interface of β-Ga₂O₃ with β-Al₀.₇₅In₀.₅Ga₀.₇₅O₃, coherently strained to (2̄01)-oriented β-Al₀.₂₅In₀.₅Ga₁.₂₅O₃ by an ML model of a dielectric-dependent hybrid+SOC (remark: this method failed a lab check) -> ΔEc (second layer relative to the first layer) 0.40 eV
interface of Ca₀.₅Pb₀.₅Zr₀.₅Hf₀.₅O₃ with NaNbO₃, coherently strained to (001)-oriented BaTiO₃ by an ML model of a dielectric-dependent hybrid+SOC (remark: this method failed a lab check) -> ΔEc (second layer relative to the first layer) -2.23 eV